Within ML-DFT-r2SCAN, Ru3Ta2Y (space group P-3m1) is found to have an unscreened plasma frequency of 3.4 eV.
Within ML-DFT-r2SCAN, the (11-1) surface of PdThS2 (space group P21/c) is found to have a VBM depth below vacuum of 5.0 eV.
Within ML-r2SCAN+rVV10 with HSE06 band edges, a Pd(111) coating on WO3(001) is found to have an n-type Schottky barrier height of 0.4 eV.
F-43m CdS(111)A on Pbca ZnAs(010) was studied in ML-r2SCAN+rVV10 with HSE06 band edges, where its valence-band offset (film minus the substrate) equals -1.5 eV.